# Surrogate-model predictions for real and hypothetical materials (not simulated directly)

| formula | space group | method | result |
|---|---|---|---|
| FeIrSc₂ | P4/mmm, tetragonal | ML-r2SCAN | d(log moment)/d(log volume) 1.38 |
| La₂O₁₈PrTe₆Tl₃ | Pmm2, orthorhombic | ML-r2SCAN | V/N 17.5 Å3/atom |